Estimated by a model fitted to DFT

{"formula": "SiC", "case": "N(C) diffusing via V(C) in charge state -1, 3C", "xc": "ML-HSE06", "migration barrier [eV]": 4.11}
{"formula": "ZnTe", "sg": "F-43m", "case": "S migration by the interstitial mechanism, zinc-blende, charge 0", "xc": "ML-estimated r2SCAN", "migration energy [eV]": 0.56}
{"formula": "ZrO2", "sg": "P42/nmc", "case": "diffusing Ag interstitials with charge +1, tetragonal", "xc": "ML-estimated r2SCAN", "migration barrier [eV]": 1.63}
{"formula": "ZnS", "sg": "F-43m", "case": "migration of interstitial Pt, zinc-blende, charge 0", "xc": "ML-predicted HSE06", "migration barrier [eV]": 0.82}